These calculated values have been blurred a little, so none is exact.

The short answer is that the approximate HSE migration barrier (along [0 1 0]) for interstitial Au diffusion in Al2O3 (C2/m, θ-phase, 1+ charge state) is about 0.39 eV.
We consider interstitial Si diffusion in ZnS (F-43m, zinc-blende, neutral charge state) (remark: At the highest saddle the closed shell isn't the lowest electronic state), for which the approximate HSE migration barrier (in all three dimensions) is 1.02 eV.
The migration barrier (in all three dimensions) obtained with approximate r²SCAN for interstitial He diffusion in Al is 0.51 eV.
For reference, the approximate r²SCAN migration barrier (along [0 0 1]) for interstitial Ag diffusion in Si3N4 (P63/m, β-phase, neutral charge state, unpaired electrons: 1) is about 0.7 eV.
For the migration barrier (along [1 -1 0]) of interstitial Mo diffusion in TiO2 (P42/mnm, rutile, 6+ charge state) (remark: r2SCAN's barrier changed by +0.97 eV from the smaller supercell to the larger, so it may not be converged in the cell's size), approximate r²SCAN yields about 1.28 eV.
The approximate HSE value of the migration barrier (in all three dimensions) for P migration by the interstitial mechanism in Cu2O (Pn-3m, cuprite, charge +1) (remark: At the highest saddle the closed shell isn't the lowest electronic state) is 1.96 eV.
For interstitial In diffusion in ZrSiO4 (I41/amd, zircon-type, 3+ charge state), the migration barrier (along [0 0 1]) expected from approximate HSE is about 0.5 eV.
In the approximate HSE description of interstitial Si diffusion in Al2O3 (C2/m, θ-phase, 4+ charge state) (remark: In r2SCAN a form with the displaced host atom further from the guest, or the host further rearranged, lies up to 0.2 eV below the lowest compact form), the migration barrier (along [0 1 0]) is about 1.05 eV.
The approximate r²SCAN functional places the migration barrier (along [0 1 0]) for migration of the In_Al–V_Al pair in Al2O3 (C2/m, θ-phase, 3- charge state) at about 1.98 eV.
